Estimates, from a fitted model

Columns: ML-estimated band gap [eV]; ML-estimated Young modulus [GPa]
Cu2Fe4PRhS10 is 0.47, 80
AsNdSe4 [I4_1/acd] is 1.5, 47.1
NbF0.5H4.5 [C2/c] is 4.2, 49.3
GaZnTe2 is 1.8, 48.3
HoCr2.8C0.2B4O12 [C2/c] is 3.5, 224
Gd0.4Tb0.6CrO3 [Pnma] is 3.1, 252
Cs0.98Cu0.02HgSbSe3 is 1.7, 24.6
SrLa2Ge0.03Ti2.97O10 is 3.4, 196
LiHoS2 is 3.5, 80
Ag6AsBrS5 is 1.4, 32.9
Rb3Ga3Ge7Se20 is 2.3, 35.1
Sr9Yb4Sm3Lu3O24 is 4.0, 158
Mn3O8Sr3 is 1.8, 199
MnOS6Si2Sr2 is 3.6, 57
CaDy2K2La2S8 is 3.0, 67
ClCrCsO3 is 2.4, 16.2